These calculated values have been blurred a little, so none is exact

## monoclinic hafnium dioxide, magnesium-tin pair (Mg_Hf–Sn_Hf)
approximate HSE06 results
pairing energy (neutral defects, positive if bound): -0.19 eV